Approximate values from a learned model for known or invented materials (not calculations):

At the ML-r2SCAN level, a (101̄1)-oriented surface of Zn₃InN₃ in R3m shows a specific surface energy of 1.19 J/m². According to ML-r2SCAN, the (10-10) surface of HfN in P-6m2 has a specific surface energy of 2.18 J/m². At the ML-r2SCAN level, the (010) surface of ZrFeB4 in Cmmm shows a specific surface energy of 2.57 J/m². At the ML-r2SCAN level, the (01-12) surface of YOBr in R-3m shows a specific surface energy of 0.43 J/m². According to ML-r2SCAN, a (101̄1)-oriented surface of Co₂Hf₃Si₃ in P6₃/mcm has a specific surface energy of 2.26 J/m². According to ML-r2SCAN, a (101)-oriented surface of CaNi₂ in Imma has a specific surface energy of 1.18 J/m². At the ML-r2SCAN level, a (111)-oriented surface of Ag₃Au₂Sn in Fddd shows a specific surface energy of 0.78 J/m². At the ML-r2SCAN+rVV10 level, the (110) surface of Pb3La2Ge3S12 in Pmc21 shows a specific surface energy of 0.55 J/m². According to ML-r2SCAN+D4, a (145̄0)-oriented surface of AgMo₆Se₈ in R3̄ has a specific surface energy of 0.46 J/m². At the ML-PBEsol level, the (21-31) surface of Sr2Pd12Sn7 in P-6 shows a specific surface energy of 1.11 J/m². According to ML-r2SCAN, a (201̄)-oriented surface of Mg₁₂GaAgSn₄ in C2/m has a specific surface energy of 0.59 J/m². At the ML-r2SCAN level, a (103)-oriented surface of ScInS₃ in Pnma shows a specific surface energy of 0.45 J/m².